Approximate values from a learned model for known or invented materials.

With ML-r2SCAN with HSE06 band edges, we obtain for the Cu_Sc defect in monoclinic Cu₂Sc₂TeSe₃ in C2, #5 (in the growth environment that most promotes this defect) (remark: further charges may be stable) a formation energy for EF in the middle of the band gap of 0.49 eV. Calculations on the Se_Sb defect in rhombohedral Na₂SbNbO₆ in R3, #146 (in the growth environment that most promotes this defect) with ML-r2SCAN with HSE06 band edges (remark: further charges may be stable) yield a formation energy for EF in the middle of the band gap of 0.84 eV. Calculations on the Ti_Zr defect in orthorhombic ZrSnO₄ in Cmmm, #65 with an ML model of the study of a defect (r2SCAN, against HSE06's band edges, with one trapped carrier's self-interaction removed) (remark: further charges may be stable) yield a ΔHf of the defect at EF = E_VBM + Eg/2 in its most favorable growth limit of 0.33 eV. Calculations on the Rh_S defect in rhombohedral ZnGa₄As₄S in R3m, #160 (in the growth environment that most promotes this defect) with ML-r2SCAN with HSE06 band edges (remark: further charges may be stable) yield a formation energy for EF in the middle of the band gap of 1.39 eV. With ML-r2SCAN with HSE06 band edges, we obtain for the W_Ta defect in monoclinic Ca₄Ta₂O₉ in P2₁/c, #14 (in the growth environment that most promotes this defect) (remark: further charges may be stable) a formation energy for EF in the middle of the band gap of -0.46 eV. With ML-r2SCAN with HSE06 band edges, we obtain for the Mg_In defect in Rh2O3(II)-type In₂O₃ (in the growth environment that most promotes this defect) (remark: further charges may be stable) a formation energy for EF in the middle of the band gap of 1.77 eV. Calculations on the V_Er defect in triclinic Er(OH)₃ in P1̄, #2 (in the growth environment that most promotes this defect) with ML-r2SCAN with HSE06 band edges (remark: further charges may be stable) yield a formation energy for EF in the middle of the band gap of 2.02 eV. Calculations on the Hᵢ defect in rhombohedral CaMgTi₂O₆ in R3, #146 with an ML model of the study of a defect (r2SCAN, against HSE06's band edges) (remark: further charges may be stable) yield a ΔHf of the defect at EF = E_VBM + Eg/2 in its most favorable growth limit of 0.33 eV. Calculations on the Si_Sn defect in monoclinic SnTe₂ in P2₁/c, #14 (in the growth environment that most promotes this defect) with ML-r2SCAN+rVV10 with HSE06 band edges (remark: further charges may be stable) yield a formation energy for EF in the middle of the band gap of 0.11 eV. Calculations on the V_Hf defect in monoclinic HfS₃ in P2₁/m, #11 (in the growth environment that most promotes this defect) with ML-r2SCAN+rVV10 with HSE06 band edges (remark: further charges may be stable) yield a formation energy for EF in the middle of the band gap of 2.69 eV. With ML-r2SCAN+rVV10 with HSE06 band edges, we obtain for V on Ge's site in CdGa4Ge4Te6S3 in Imm2 (in the growth that favours it most) (remark: further charges may be stable) a formation energy for EF in the middle of the band gap of 1.30 eV. With an ML model of the study of a defect (r2SCAN, against HSE06's band edges), we obtain for the Eu_Ge defect in orthorhombic Rb₂CdGeS₄ in Pna2₁, #33 (remark: further charges may be stable) a ΔHf of the defect at EF = E_VBM + Eg/2 in its most favorable growth limit of 1.59 eV. Calculations on La on Sn's site in CaSn2O5 in Cmcm (in the growth that favours it most) with ML-r2SCAN with HSE06 band edges (remark: further charges may be stable) yield a formation energy for EF in the middle of the band gap of 2.25 eV. Calculations on the S_Cl defect in triclinic (NH₄)₃CsSn₄Cl₁₂ in P1, #1 with an ML model of the study of a defect (r2SCAN+rVV10, against HSE06's band edges, with one trapped carrier's self-interaction removed) (remark: further charges may be stable) yield a ΔHf of the defect at EF = E_VBM + Eg/2 in its most favorable growth limit of 0.37 eV. Calculations on the Hᵢ defect in tetragonal MgHgZn₂Se₄ in I4̄2m, #121 with an ML model of the study of a defect (r2SCAN+rVV10, against HSE06's band edges) (remark: further charges may be stable) yield a ΔHf of the defect at EF = E_VBM + Eg/2 in its most favorable growth limit of 1.43 eV. With ML-r2SCAN+rVV10 with HSE06 band edges, we obtain for the F_Te defect in alpha-GaGeTe (in the growth environment that most promotes this defect) (remark: further charges may be stable) a formation energy for EF in the middle of the band gap of 1.50 eV.